According to ML-r2SCAN meta-GGA, a (110) slab of MoMn₄Ga [F4̄3m, No. 216] has an electron work function of 4.1 eV. According to ML-r2SCAN+rVV10 with HSE06 band edges, a hexagonal LiPd(101̄0)/cubic C(110) stack (remark: this method failed a lab check) has an n-SBH of 4.2 eV. According to ML-r2SCAN meta-GGA, a (100) slab of ZnGaBiGeN₄ [I4̄, No. 82] has a γ_surf of 1.3 J/m². At the ML-HSE06 hybrid DFT level, Y₈PtSe₄S₃ [R3̄m, No. 166] shows an estimated energy band gap of 0.0 eV.